At the ML-r²SCAN level, the (10-10) surface of Rb2ZrF6 in P-3m1 (from the bulk band edges) shows an electron affinity (EA) of 0.68 eV.